Estimates for ideal, clean interfaces

surrogate r2SCAN+rVV10 predicts that a Nb(100)/LaTe(100) stack has a work of separation of 2.1 J m-2.
surrogate r2SCAN+rVV10 gives an YPt₂(111)/BaPd(010) stack a work of separation of 2 J m-2.
surrogate r2SCAN+rVV10 gives I4/mmm La2O2Te(101) on Fd-3m Ge(111) a work of separation of 0.7 J m-2.
surrogate r2SCAN+rVV10 predicts that a NiGe(101)/Li₃Sb(111) stack (remark: this method failed a lab check: work of separation) has a work of separation of 1.5 J m-2.
surrogate r2SCAN+rVV10 predicts that a HoHg(110)/SrMg₂As₂(0001) stack (remark: this method failed a lab check: work of separation) has a work of separation of 1.3 J m-2.
surrogate r2SCAN+rVV10 gives a TiIr₃(110)/LaRh₂(110) stack a work of separation of 4.9 J m-2.
surrogate r2SCAN+rVV10 predicts that P63/mmc Co(10-10) on I41md NbAs(103) has a work of separation of 2.7 J m-2.
surrogate r2SCAN+rVV10 predicts that a HoMg(100)/Sr₂TiO₄(001) stack (remark: this method failed a lab check: work of separation) has a work of separation of 2.4 J m-2.
surrogate r2SCAN+rVV10 gives a GdTaO₄(111̄)/BAsO₄(100) stack a work of separation of 0.6 J m-2.
surrogate r2SCAN+rVV10 gives the Ce(111)/ZnO(101̄0) interface (remark: this method failed a lab check: a work of adhesion's change between two substrates) a work of separation of 2 J m-2.
surrogate r2SCAN+rVV10 predicts that Ir(001) on IrSi(011) (MnP structure) (remark: this method has passed no lab check, and failed one on pairs that react) has a work of separation of 4.5 J m-2.
surrogate r2SCAN+rVV10 predicts that a Ti₅Si₄(001)/FePd(001) stack has a work of separation of 4.6 J m-2.